Estimates, from a fitted model

# ML-estimated highest phonon frequency [cm^-1]; ML-estimated room-temperature thermal conductivity [W/(cm K)]; ML-estimated point of fusion [K]; ML-estimated heat of formation [eV/atom]
Nd$_{2}$MnNiO$_{6}$: 642, 0.0283, 1900, -2.81
Ca$_{2}$ZnBr$_{2}$O$_{2}$: 561, 0.0243, 1300, -2.54
TlZnO3: 589, 0.0480, 1300, -1.13
Li$_{3}$CoC$_{6}$N$_{6}$: 2173, 0.0250, 650, -0.14
GaO: 635, 0.201, 1600, -1.99
EuScGe: 228, 0.0300, 1800, -0.80